Values estimated by a neural network (not simulated directly):

an ML model of the study of a defect (r²SCAN+rVV10, against HSE06's band edges, with one trapped carrier's self-interaction removed) gives Al$_{\mathrm{Si}}$ in SiSBr$_2$ (C2/c, No. 15) (remark: further charges may be stable) a ΔE$_f$ of the defect at midgap under optimal growth conditions for its formation of 0.31 eV. ML-r2SCAN meta-GGA predicts that a-As$_{29}$Se$_{41}$Si$_{30}$ (remark: a learned potential made the glass) has an ε$_s$ of 8.1.